ML estimates for possibly hypothetical materials (not first-principles results).

We ran ML-r²SCAN+D3 on a-Ga0.13Sb0.11Te0.3Se0.46 (remark: a learned potential made the glass) and found that its ΔEf is -0.18 eV/atom. When BiAl4As5 [I-4] (temperature: 300) is calculated with ML-DFT-r2SCAN, the lattice contribution to the thermal conductivity at 300 K (directional average, single isotope per element, r2SCAN + BTE) is 9.9 W m⁻¹ K⁻¹. When LaNdZn2O5 [C2/c, no. 15] is calculated with ML-GW (G0W0@r²SCAN) (remark: 4f levels left out), the predicted electronic band gap is 4.54 eV. When the junction between In0.75Al0.25As0.375P0.625 and In0.375Al0.5Ga0.125As grown on InP(001) is calculated with ML-HSE06+SOC (remark: this method failed a lab check), the conduction band offset ΔEc (positive if lower in In0.75Al0.25As0.375P0.625) is 0.07 eV.